C₁₀H₂₁NO₃ [P1, No. 1] | ML-r²SCAN+rVV10 | distance to the next valence band 0.11 eV
Ba₂AuZn₇ [P4mm, No. 99] | ML-r2SCAN | interband ε2 (3 eV) 6.5
PrAlO₃ [Pnma, No. 62] | ML-r2SCAN | electron Frohlich coupling 2.2
La2NiSi2 [P4/mbm] | ML-r2SCAN | resistivity times mean free path along best axis 28 ×10⁻¹⁶ Ω m²